Machine-learning estimates, not calculations

rhombohedral perovskite lanthanum aluminium oxide, Sn(La)–Cuᵢ pair
functional: ML-hybrid DFT (HSE06)
remark: shallow levels aren't counted
(0/+2) transition level above the valence band: 3.59 eV